Surrogate-model predictions

According to surrogate HSE06 hybrid DFT, the Sc(Hf)–Si(Hf) center in monoclinic hafnium oxide (P21/c) has a binding energy (positive if they attract) (between neutral defects) of 0.68 eV.
At the ML-HSE06 hybrid DFT level, the Cr(i)–Na(i) center in silicon-I shows a binding energy (positive if they attract) (Cr_i(+1) + Na_i(+1) → Cr_i–Na_i(+2)) of -0.18 eV.
At the surrogate HSE06 hybrid DFT level, Li on Be's site next to Nb on Be's site in wurtzite BeO (P63mc) shows a binding energy (positive if they attract) (Li_Be(-1) + Nb_Be(0) → Li_Be–Nb_Be(-1)) of 0.29 eV.
At the surrogate HSE06 hybrid DFT level, Lu on Zr's site next to Ta on Zr's site in monoclinic ZrO2 (P21/c) shows a binding energy (positive if they attract) (between neutral defects) of 4.32 eV.